Estimated by a model fitted to DFT

crystal	space group	case	method	complex binding energy (positive means attraction) for neutral pair from neutral constituents [eV]
zinc telluride (ZnTe)	F-43m, #216	O substituting for Te neighboring Br substituting for Te	estimated HSE06	0.29